# Neural-network predictions for materials that may not exist

Compound	Space group	System	Theory	Energy to exchange two nearby atoms [eV]
InCo₆Al₅	Cmmm	(Al_In + In_Al) defect complex, charge: 0	ML-r2SCAN	-0.10
AlGaSiTc	No. 140	gallium–technetium anti-site defect pair, charge: 0	ML-r2SCAN	2.59
Sc4P3	Cmcm	P and Sc on each other's sites, charge: 0	ML-r2SCAN	6.13
KNb₂Te₄	Pbcm	(Nb_K + K_Nb) defect complex, charge: 0	ML-r2SCAN	3.91
Zn6TaO8	Fm-3m	Zn and Ta on each other's sites, charge: 0	ML-r2SCAN	0.52
La₃Ga₇F₂	R3̄m	(Ga_F + F_Ga) defect complex, charge: 0	ML-r2SCAN	1.89
AcNiGe	I4₁md	(Ac_Ge + Ge_Ac) defect complex, charge: 0	ML-r2SCAN	3.80
Ca₆SnO₈	R3	(Ca_Sn + Sn_Ca) defect complex, charge: 0	ML-r2SCAN	1.59
Sb₃BiO₇	P1̄	(Bi_Sb + Sb_Bi) defect complex, charge: 0	ML-r2SCAN	0.32
BaNb₄ZnO₁₇	I4̄m2	(Zn_Nb + Nb_Zn) defect complex, charge: 0	ML-r2SCAN	1.09
EuYO₃	Ibca	(Eu_Y + Y_Eu) defect complex, charge: 0	ML-r2SCAN	0.75
ordered Mg₀.₅Zn₀.₅Pd	P4/mmm	(Pd_Zn + Zn_Pd) defect complex, charge: 0	ML-r2SCAN	1.23